Surrogate-model predictions for possibly hypothetical materials (not calculations).

With ML-r2SCAN meta-GGA, we obtain for Sc3PdCu8 [R-3m] a bulk modulus of 128 GPa.
Calculations on Pr2Si10Ni3B12 [P2_1/c] with ML-r2SCAN meta-GGA yield a bulk modulus of 160 GPa.